Estimates for ideal, clean interfaces

ML-r2SCAN+rVV10 gives Tc(10$\bar{1}$1) [P6$_3$/mmc] grown on ScGe(111) [Cmcm] an ideal work of separation (W$_{sep}$) of 3.7 J m⁻².
ML-r2SCAN+rVV10 gives SrCN$_2$(01$\bar{1}$2) [R$\bar{3}$m] grown on Ca$_3$VN$_3$(001) [Cmcm] an ideal work of separation (W$_{sep}$) of 1.01 J m⁻².
ML-r2SCAN+rVV10 gives HfTe$_3$(001) [P2$_1$/m] grown on SrN$_6$(001) [Fddd] (remark: this method failed a lab check: work of separation) an ideal work of separation (W$_{sep}$) of 0.19 J m⁻².
ML-r2SCAN+rVV10 gives KNdS$_2$(0001) [R$\bar{3}$m] grown on Sb$_2$Te$_3$(0001) [R$\bar{3}$m] an ideal work of separation (W$_{sep}$) of 0.28 J m⁻².
ML-r2SCAN+rVV10 predicts that AlB$_2$(10$\bar{1}$2) [P6/mmm] grown on Ta$_2$Te$_3$(20$\bar{1}$) [C2/m] has an ideal work of separation (W$_{sep}$) of 0.7 J m⁻².
ML-r2SCAN+rVV10 gives YPo(100) [Fm$\bar{3}$m] grown on GaSb(100) [F$\bar{4}$3m] (remark: this method failed a lab check: work of separation) an ideal work of separation (W$_{sep}$) of 1.09 J m⁻².
ML-r2SCAN+rVV10 gives MoP$_2$(010) [Cmc2$_1$] grown on Ti$_3$AlC$_2$(0001) [P6$_3$/mmc] an ideal work of separation (W$_{sep}$) of 3.72 J m⁻².
ML-r2SCAN+rVV10 predicts that Ru(10$\bar{1}$0) [P6$_3$/mmc] grown on Co(110) [Fm$\bar{3}$m] has an ideal work of separation (W$_{sep}$) of 4.27 J m⁻².
ML-r2SCAN+rVV10 predicts that MnGa(001) [P4/mmm] grown on TiGe$_2$(111) [Fddd] has an ideal work of separation (W$_{sep}$) of 2.93 J m⁻².
ML-r2SCAN+rVV10 predicts that Pm-3m RuAl(100) on Fm-3m NdSb(100) has an ideal work of separation (W$_{sep}$) of 3.41 J m⁻².
ML-r2SCAN+rVV10 predicts that PtTe(0001) [R$\bar{3}$m] grown on Ca$_3$PN(100) [Pm$\bar{3}$m] (remark: this method failed a lab check: work of separation) has an ideal work of separation (W$_{sep}$) of 0.95 J m⁻².
ML-r2SCAN+rVV10 predicts that Y$_2$BiO$_2$(103) [I4/mmm] grown on TlSbTe$_2$(0001) [R$\bar{3}$m] (remark: this method failed a lab check: work of separation) has an ideal work of separation (W$_{sep}$) of 0.38 J m⁻².
ML-r2SCAN+rVV10 predicts that Fm-3m Cu(111) on R-3c Ti2O3(0001) has an ideal work of separation (W$_{sep}$) of 2.06 J m⁻².
ML-r2SCAN+rVV10 predicts that P4/nmm CaHCl(001) on I-42m NiSi3P4(100) has an ideal work of separation (W$_{sep}$) of 0.26 J m⁻².
ML-r2SCAN+rVV10 predicts that Fm-3m LaH2(111) on P-3m1 Hf2N2S(0001) (remark: this method failed a lab check: work of separation) has an ideal work of separation (W$_{sep}$) of 1.46 J m⁻².
ML-r2SCAN+rVV10 gives TiN(100) [Fm$\bar{3}$m] grown on RbTmO$_2$(0001) [R$\bar{3}$m] (remark: this method failed a lab check: work of separation) an ideal work of separation (W$_{sep}$) of 0.28 J m⁻².
ML-r2SCAN+rVV10 gives LiPd(0001) [P$\bar{6}$m2] grown on ScTaO$_4$(110) [P2/c] (remark: this method failed a lab check: work of separation) an ideal work of separation (W$_{sep}$) of 1.06 J m⁻².
ML-r2SCAN+rVV10 gives Sn(101) [I4$_1$/amd] grown on NbB$_2$(10$\bar{1}$1) [P6/mmm] an ideal work of separation (W$_{sep}$) of 1.68 J m⁻².
ML-r2SCAN+rVV10 gives Pm-3m MgPd(111) on I41/amd Mo2N(100) an ideal work of separation (W$_{sep}$) of 3.12 J m⁻².
ML-r2SCAN+rVV10 gives Fm-3m Au(100) on Im-3m Cr(100) an ideal work of separation (W$_{sep}$) of 4.24 J m⁻².
ML-r2SCAN+rVV10 predicts that Pm-3m PrB6(111) on P63/mmc ScAl3C3(0001) (remark: this method failed a lab check: work of separation) has an ideal work of separation (W$_{sep}$) of 1.62 J m⁻².
ML-r2SCAN+rVV10 gives P42/mnm Ti2N(210) on Fm-3m TaN(100) an ideal work of separation (W$_{sep}$) of 3.75 J m⁻².
ML-r2SCAN+rVV10 predicts that Ag$_2$F(01$\bar{1}$1) [P$\bar{3}$m1] grown on Ar(100) [Fm$\bar{3}$m] (remark: this method failed a lab check: work of separation) has an ideal work of separation (W$_{sep}$) of 0.15 J m⁻².
ML-r2SCAN+rVV10 gives CuGaS$_2$(101) [I$\bar{4}$2d] grown on CaBr$_2$(110) [Pnnm] an ideal work of separation (W$_{sep}$) of 0.39 J m⁻².